Surrogate-model predictions

Compound, Functional, Remark, Work of separation W_sep [J m-2]
hexagonal ZrTe (11-20) on top of hexagonal Ru7B3 (0001), estimated r²SCAN+rVV10, -, 3.67
cubic Th (100) on top of W (110) (Im-3m), estimated r²SCAN+rVV10, -, 3.57
interface between Pd (111) and ruthenium diboride-structured OsB2 (210), estimated r²SCAN+rVV10, "this method has passed no lab check, and failed one on pairs that react", 3.7
cubic RuAl (110) on top of tetragonal PbTiO3 (100), estimated r²SCAN+rVV10, this method failed a lab check: work of separation, 1.94
hexagonal Ti2InN (10-10) on top of tetragonal CsAgO (110), estimated r²SCAN+rVV10, this method failed a lab check: work of separation, 0.9
cubic ZrMo2 (111) on top of trigonal TiS2 (0001), estimated r²SCAN+rVV10, this method failed a lab check: work of separation, 2.84
orthorhombic TiB (001) on top of orthorhombic YGe3 (010), estimated r²SCAN+rVV10, -, 3.55
trigonal Ni2In3 (0001) on top of hexagonal CuI (0001)B, estimated r²SCAN+rVV10, this method failed a lab check: work of separation, 0.32
Fm-3m TaN(100) on P4/mmm CoPt(100), estimated r²SCAN+rVV10, -, 3.17
rhombohedral MgTiO3 (0001) on top of trigonal Pd3P2S8 (0001), estimated r²SCAN+rVV10, -, 0.16
cubic LuPd (110) on top of orthorhombic Ag2BaSnS4 (001), estimated r²SCAN+rVV10, this method failed a lab check: work of separation, 1.92
cubic HoTl (100) on top of hexagonal Pm (0001), estimated r²SCAN+rVV10, -, 2.25
interface between Cu (111) and bismite-structured Bi2O3 (010), estimated r²SCAN+rVV10, this method failed a lab check: a work of adhesion's change between two substrates, 0.74
P63/m Nb3S4(10-10) on P-3m1 CaZn2P2(0001), estimated r²SCAN+rVV10, this method failed a lab check: work of separation, 1.13
orthorhombic HfGe2 (010) on top of cubic LuRh2 (111), estimated r²SCAN+rVV10, -, 3.82
tetragonal MoSi2 (001) on top of tetragonal Nb4O5 (100), estimated r²SCAN+rVV10, -, 3.7